ML-DFT (r2SCAN) gives ScHfRhGa (P4mm) a √⟨v_F²⟩ of 4.5 ×10⁵ m/s.
ML-DFT (r2SCAN) gives Mg2Rh12Ge7 (P-6) a √⟨v_F²⟩ of 2.5 ×10⁵ m/s.